Estimates from a network trained on simulations (not simulated directly).

[ML-r²SCAN] Hf2Ni3AgZn2 (space group P3m1): imaginary part of the interband dielectric function at 0.75 eV = 45.9